Machine-learning estimates for known or invented materials

According to an ML model of the study of adsorption in HSE06+D4 (starting from r2SCAN's structures), the (10-10) surface of Ti2Co3Si (P63/mmc) has an adsorption energy of N by HSE06+D4 of -2.75 eV.
According to ML-RPBE, a Te4SiB2(010) slab (Cmmm) has an adsorption energy of O by RPBE of 0.82 eV.
At the ML model of the study of adsorption in HSE06+D4 (starting from r2SCAN+rVV10's structures) level, the (001) surface plane of Y2Zn2TaN5 (yttrium zinc tantalum nitride) (Cm) shows an adsorption energy of O by HSE06+D4 of 1.20 eV.
According to an ML model of the study of adsorption in HSE06 (starting from r2SCAN's structures), the (110) surface plane of LuPd2Tl intermetallic (Fm-3m) has an adsorption energy of S by HSE06 of -1.95 eV.
According to an ML model of the study of adsorption in HSE06 (starting from r2SCAN's structures), the (100) surface of La2In5Sn6Te9O (P1) has an adsorption energy of S by HSE06 of -0.38 eV.
At the ML model of the study of adsorption in HSE06 (starting from r2SCAN's structures) level, the (130) surface plane of NbGaSi (niobium gallium silicide) (Cmcm) shows an adsorption energy of H by HSE06 of -0.41 eV.
According to ML-RPBE, the (110) surface plane of RhPbBi intermetallic (F-43m) has an adsorption energy of HCOO by RPBE of -0.71 eV.
According to ML-RPBE, a HfGeO4(110) slab (C2/m) has an adsorption energy of N by RPBE of 2.45 eV.
According to ML-RPBE, the (10-11) surface of Li2Co3Ga2 (R3m) has an adsorption energy of OH by RPBE of -1.04 eV.
According to an ML model of the study of adsorption in HSE06 (starting from r2SCAN's structures), the (001) surface plane of BaCo2Ge2 (barium cobalt germanide) (I4/mmm) has an adsorption energy of H by HSE06 of -0.03 eV.
At the ML model of the study of adsorption in HSE06+D4 (starting from r2SCAN+rVV10's structures) level, the (011) surface of Sc4AuGa3 (Pm) shows an adsorption energy of O by HSE06+D4 of -2.74 eV.
According to ML-RPBE, the (114) surface plane of Li5Ag2As (lithium silver arsenide) (P4/mmm) has an adsorption energy of O by RPBE of -1.24 eV.
At the ML model of the study of adsorption in HSE06+D4 (starting from r2SCAN+rVV10's structures) level, the (10-1) surface plane of Zr2TaSi (zirconium tantalum silicide) (P21/m) shows an adsorption energy of CO by HSE06+D4 of -3.13 eV.
According to an ML model of the study of adsorption in HSE06+D4 (starting from r2SCAN's structures), an In21Al3Ba3Sb26P4(20-1) slab (Cm) has an adsorption energy of CO by HSE06+D4 of -0.55 eV.
At the ML-RPBE level, the (010) surface plane of CaOsZn2 intermetallic (Cmcm) shows an adsorption energy of N by RPBE of 0.03 eV.
At the ML model of the study of adsorption in HSE06+D4 (starting from r2SCAN+rVV10's structures) level, the (001) surface plane of AlTc4Au12 intermetallic (I4/mmm) shows an adsorption energy of S by HSE06+D4 of -0.36 eV.
At the ML model of the study of adsorption in HSE06+D4 (starting from r2SCAN's structures) level, a PdSb3Se6(010) slab (P21/m) shows an adsorption energy of H by HSE06+D4 of 0.12 eV.
According to ML-RPBE, the (100) surface of Mg2TaIr5B2 (P4/mbm) has an adsorption energy of C by RPBE of 1.88 eV.
At the ML-r2SCAN level, the (01-13) surface plane of TiTaGaC (titanium tantalum gallium carbide) (P-3m1) shows an adsorption energy of C by r2SCAN of 1.43 eV.
According to an ML model of the study of adsorption in HSE06 (starting from r2SCAN's structures), the (201) surface plane of CaPd3Al2 intermetallic (C2/m) has an adsorption energy of F by HSE06 of -2.15 eV.
At the ML-RPBE level, the (010) surface plane of YIrGa2 intermetallic (Cmcm) shows an adsorption energy of CO by RPBE of -0.98 eV.
According to ML-RPBE, the (13-41) surface of PbPt3O7 (R-3) has an adsorption energy of H by RPBE of -1.22 eV.
At the ML model of the study of adsorption in HSE06+D4 (starting from r2SCAN's structures) level, a Sc6CSe5(100) slab (C2/m) shows an adsorption energy of CO by HSE06+D4 of -1.49 eV.
According to ML-RPBE, the (111) surface plane of SrPd4As3 (strontium palladium arsenide) (P4/mmm) has an adsorption energy of H by RPBE of 0.19 eV.
At the ML model of the study of adsorption in HSE06+D4 (starting from r2SCAN+rVV10's structures) level, the (01-15) surface of Ti3W4C5 (R-3m) shows an adsorption energy of S by HSE06+D4 of -2.93 eV.
According to an ML model of the study of adsorption in HSE06+D4 (starting from r2SCAN's structures), the (11-21) surface of Ti2TaSi6 (P6222) has an adsorption energy of H2O by HSE06+D4 of -1.12 eV.
At the ML model of the study of adsorption in HSE06+D4 (starting from r2SCAN's structures) level, the (0001) surface plane of Sr2Lu2O5 (strontium lutetium oxide) (P-3m1) shows an adsorption energy of CO by HSE06+D4 of -0.25 eV.
At the ML model of the study of adsorption in HSE06+D4 (starting from r2SCAN+rVV10's structures) level, the (110) surface plane of BaPt2B (barium platinum boride) (Ima2) shows an adsorption energy of S by HSE06+D4 of -2.19 eV.
At the ML-RPBE level, the (130) surface plane of V3Ga intermetallic (Cmcm) shows an adsorption energy of H by RPBE of -0.98 eV.
According to ML-RPBE, the (310) surface of Fe17Te15 (Pm-3m) has an adsorption energy of H by RPBE of -0.15 eV.
At the ML model of the study of adsorption in HSE06+D4 (starting from r2SCAN's structures) level, the (010) surface plane of BaZrO3 (barium zirconium oxide) (Amm2) shows an adsorption energy of O by HSE06+D4 of 2.03 eV.
According to an ML model of the study of adsorption in HSE06 (starting from r2SCAN+rVV10's structures), the (111) surface plane of CaPt9Cu23Bi3 intermetallic (P1) has an adsorption energy of O by HSE06 of 0.60 eV.